These calculated values have been blurred a little, so none is exact

- monoclinic zirconium oxide [P2$_{1}$/c, #14], complex formed by the O vacancy and Nb on the Zr site (VO–NbZr): approximate HSE06 trap level E$_{t}$ − E$_{v}$ (2+/+) 3.75 eV